a WSi2(110) contact to GeS monolayer was studied in ML-r2SCAN+rVV10 with HSE06 band edges (remark: this method failed a lab check), where its n-type Schottky barrier height equals 0.89 eV.
Mo6MgLi2CN8 (R3m, rhombohedral) was studied in ML-r2SCAN, where its E_f equals -0.78 eV per atom.
bilayer ZrZnTeO6 was studied in ML-r2SCAN+rVV10 (remark: this method failed a lab check), where its separation work equals 0.450 J/m².
Mg on the Cu site in CuGeAsSe (Pca21, orthorhombic) (under the most favorable growth conditions for the defect) was studied in ML-r2SCAN+rVV10 with HSE06 band edges (remark: further charges may be stable), where its formation energy with the Fermi level at midgap equals 0.72 eV.
Within ML-r2SCAN with HSE06's shift, amorphous Si91B9 oxynitride with 7% N (remark: a learned potential made the glass; this method failed a lab check) is found to have an estimated E_g (Tauc) of 6.95 eV.
an IrO2(110) contact to SnSe2 monolayer was studied in ML-r2SCAN+rVV10 with HSE06 band edges (remark: this method failed a lab check), where its n-type Schottky barrier height equals 0.49 eV.
Within ML-r2SCAN with HSE06's shift, glassy Ta–Si–Sr–O (17.1 at.% Ta, 9.7 at.% Si, 5.5 at.% Sr and 67.7 at.% O) (remark: a learned potential made the glass; this method failed a lab check) is found to have an estimated E_g (Tauc) of 4.96 eV.
Within ML-r2SCAN, from the Fermi surface, Ir3Fe2Cr3Ti4 (Amm2, orthorhombic) is found to have a ⟨ω_p⟩ of 2.33 eV.
Within ML-r2SCAN, a (11-23)-oriented surface of HfCaGe2 (R-3m, rhombohedral) is found to have a work function of 3.86 eV.
Within ML-r2SCAN+D3, glassy GeTeSe (atomic ratio Ge:Te:Se = 37:36:27) (remark: a learned potential made the glass) is found to have a formation energy of -0.04 eV per atom.
Within ML-r2SCAN, Na2Cd5As4S2O14 (P-1) is found to have an effective mass of electrons of 0.43 m_0.
Ca diffusing interstitially in Ca3Si2As4 (C2/c, monoclinic) (ion charge: 3, path: the easiest) was studied in ML-r2SCAN+rVV10 on a learned potential's paths, where its migration energy barrier equals 0.71 eV.
N on the Se site in AuRbSe (Cmcm, orthorhombic) was studied in ML-HSE06 (remark: further charges may be stable), where its trap level E_t − E_v (0/−) equals 1.81 eV.
Within ML-HSE06 with spin–orbit coupling, the In0.1875Al0.125Ga0.6875As0.875Sb0.125/AlGaAs (Al fraction 0.0625) heterojunction grown on GaAs(001) (remark: this method failed a lab check) is found to have a valence band discontinuity ΔE_v (positive if higher in the first layer) of 0.27 eV.
BaGe4O9 (P321, trigonal) was studied in ML-r2SCAN, where its ion-clamped dielectric constant (r²SCAN) equals 3.26.
Within ML-r2SCAN, CoYRa2O5 (P21/c, monoclinic) is found to have a bulk modulus B_0 of 86 GPa.